Surrogate-model predictions

ML-predicted hybrid DFT (HSE06) run on monoclinic HfO2 in P21/c, Cu on Hf's site next to Re on Hf's site finished: binding energy (positive if they attract) (Cu_Hf(-2) + Re_Hf(+1) → Cu_Hf–Re_Hf(-1)) = 1.15 eV